Output of a DFT surrogate for known or invented materials

ML-r2SCAN+D3 run on amorphous Se–S (88 at.% Se and 12 at.% S) (remark: a learned potential made the glass) finished: estimated bandgap without tail states = 1.7 eV